Compound; Symmetry; Method; Result
Al3Mg3B4PO15; P2_1/m, #11; ML-HSE06, on the structure from r2SCAN; electronic contribution to the relative permittivity at the HSE06 level 2.86
Pb6SeS5; C2/m; ML-r2SCAN and r2SCAN+rVV10; optical permittivity ε_opt 14.8